Properties predicted by machine learning for known or invented materials (not calculations)

Crystal	Symmetry	System	Theory	Formation energy of a pair of neighbouring anti-site defects [eV]
triclinic CaSi2Sb	P-1	one silicon and one antimony atom with their lattice sites swapped, charge: 0	ML-r2SCAN+rVV10	0.86
hexagonal Sr2V6Zn3C	P63/mmc	one zinc and one vanadium atom with their lattice sites swapped, charge: 0	ML-r2SCAN	0.94
GdNHBr	P63mc	H and Br on each other's sites, charge: 0	ML-r2SCAN	3.70
hexagonal CaTiAg9B3O12	P63/mmc	one titanium and one calcium atom with their lattice sites swapped, charge: 0	ML-r2SCAN	2.40
NiAl2S4	R-3m	S and Al on each other's sites, charge: 0	ML-r2SCAN+rVV10	3.83
trigonal BaMg2N2	P-3m1	one magnesium and one barium atom with their lattice sites swapped, charge: 0	ML-r2SCAN	2.55
rhombohedral NaSr3NbO6	R-3c	one strontium and one sodium atom with their lattice sites swapped, charge: 0	ML-r2SCAN	1.35
TmNi3Gd4O12	Im-3	Gd and Ni on each other's sites, charge: 0	ML-r2SCAN+U	2.69
Ca2TiSi2O8	P4bm	Si and Ti on each other's sites, charge: 0	ML-r2SCAN	1.82
ZnGaAsTe	Pmn21	Ga and Zn on each other's sites, charge: 0	ML-r2SCAN+rVV10	0.29
Sc2HfC3	Immm	Sc and Hf on each other's sites, charge: 0	ML-r2SCAN	-0.11
tetragonal FeNi	P4/mmm	one nickel and one iron atom with their lattice sites swapped, charge: 0	ML-r2SCAN	0.28
double perovskite Pb2MgTeO6	Fm-3m	one lead and one magnesium atom with their lattice sites swapped, charge: 0	ML-r2SCAN	2.52
cubic Si3P4O12	I-43d	one silicon and one phosphorus atom with their lattice sites swapped, charge: 0	ML-r2SCAN	2.61
CdZn3S4	R-3	S and Zn on each other's sites, charge: 0	ML-r2SCAN	5.26
tetragonal La2Pt4GaSn3	P-4m2	one gallium and one tin atom with their lattice sites swapped, charge: 0	ML-r2SCAN	-0.09
orthorhombic YRuGa	Pnma	one gallium and one ruthenium atom with their lattice sites swapped, charge: 0	ML-r2SCAN	0.80
hexagonal TaMnGe	P-62m	one manganese and one tantalum atom with their lattice sites swapped, charge: 0	ML-r2SCAN	1.13
tetragonal SrAcMgAsO6	P4/nmm	one actinium and one magnesium atom with their lattice sites swapped, charge: 0	ML-r2SCAN	5.17
orthorhombic ZrAs2S7	Fddd	one arsenic and one sulfur atom with their lattice sites swapped, charge: 0	ML-r2SCAN+rVV10	2.47
orthorhombic BaCaNb2O7	Immm	one barium and one calcium atom with their lattice sites swapped, charge: 0	ML-r2SCAN	1.05
monoclinic Ba2SrBiO6	C2/m	one barium and one strontium atom with their lattice sites swapped, charge: 0	ML-r2SCAN	0.78
TiAl2	Cmmm	Al and Ti on each other's sites, charge: 0	ML-r2SCAN	1.60
Mg6Be9As4N6	Pnma	Be and N on each other's sites, charge: 0	ML-r2SCAN	5.38
monoclinic Na2MgSiO4	Pc	one silicon and one sodium atom with their lattice sites swapped, charge: 0	ML-r2SCAN	4.69
CaSb3	Pm-3m	Sb and Ca on each other's sites, charge: 0	ML-r2SCAN	1.27
trigonal La3Mn2FeCo3N	P-3m1	one cobalt and one nitrogen atom with their lattice sites swapped, charge: 0	ML-r2SCAN	1.75
monoclinic Ra9Cu2Mg4O14	C2/m	one copper and one magnesium atom with their lattice sites swapped, charge: 0	ML-r2SCAN	1.33
FeMn3	Pm-3m	Fe and Mn on each other's sites, charge: 0	ML-r2SCAN	-0.06
tetragonal Hg2Cd2MgTe5	I-4m2	one cadmium and one magnesium atom with their lattice sites swapped, charge: 0	ML-r2SCAN+rVV10	-0.07
monoclinic Nb4Fe3B6W2	P21	one iron and one niobium atom with their lattice sites swapped, charge: 0	ML-r2SCAN	1.42
hexagonal YAgSn	P63mc	one silver and one tin atom with their lattice sites swapped, charge: 0	ML-r2SCAN	1.92